Surrogate-model predictions.

With ML-r²SCAN, we obtain for monoclinic F7 La1 Rb3 (Cm) a hole effective mass of 14 m₀. With ML-HSE06 with spin-orbit coupling where it matters, averaged at 300 K, over all directions, we obtain for tetragonal As3 Cu1 Mn1 Rb1 Se8 Y7 (I$\bar{4}$m2) (carriers: holes) an average hole effective mass (HSE06) of 0.9 m₀. With ML-r2SCAN+U, we obtain for orthorhombic K4 Ni3 O6 (Fmm2) a hole effective mass of 10 m₀. Calculations on monoclinic Cu3 In2 Lu1 O6 (C2/m) with ML-r2SCAN+U yield a hole effective mass of 2.9 m₀. With ML-r2SCAN+U, we obtain for orthorhombic Cr1 O6 Sc2 Zn1 (Pma2) a hole effective mass of 6 m₀. Calculations on monoclinic C$_{13}$H$_{14}$O$_{3}$S$_{2}$ (P2$_{1}$) with ML-r2SCAN+rVV10 yield a hole effective mass of 9 m₀. With ML-r2SCAN+rVV10, we obtain for monoclinic C$_{10}$H$_{8}$Dy$_{2}$Cl$_{4}$O$_{14}$S (C2/c) a hole effective mass of 8 m₀. Calculations on orthorhombic Ba5 Ge2 Te2 (Cmce) with ML-r2SCAN+rVV10 yield a hole effective mass of 1.3 m₀. Calculations on monoclinic C$_{3}$H$_{5}$LiO$_{4}$ (P2$_{1}$/c) with ML-r2SCAN+rVV10 yield a hole effective mass of 9 m₀. Calculations on triclinic Cs1 S5 Se4 (P1) with ML-r2SCAN+rVV10 yield a hole effective mass of 2.3 m₀. Calculations on monoclinic Al2 Ba3 S6 (Cm) with ML-r2SCAN+rVV10 yield a hole effective mass of 1.9 m₀. Calculations on trigonal F6 In3 Na1 O2 (P$\bar{3}$m1) with ML-r²SCAN yield a hole effective mass of 10 m₀. Calculations on triclinic C$_{7}$H$_{4}$N$_{2}$F$_{2}$ (P$\bar{1}$) with ML-r2SCAN+rVV10 yield a hole effective mass of 6 m₀. Calculations on triclinic C$_{17}$H$_{9}$Br$_{2}$NO$_{3}$Zn (P$\bar{1}$) with ML-r2SCAN+rVV10 yield a hole effective mass of 7 m₀. Calculations on trigonal Fe1 Ge2 La6 Te14 (P3) with ML-r²SCAN yield a hole effective mass of 4 m₀. Calculations on triclinic Co1 Ga1 Ir1 O14 V4 (P$\bar{1}$) with ML-r²SCAN yield a hole effective mass of 8 m₀.